- CaMg$_5$Rh$_2$ [P$\bar{4}$m2]: ML-r²SCAN least unscreened plasma energy over polarisations 4.24 eV